Predictions of a model fitted to DFT for known or invented materials (not calculations):

When As3Ge2Hg2P (30-1) [C2] is calculated with ML-DFT (r2SCAN), the specific surface energy is 0.53 J/m².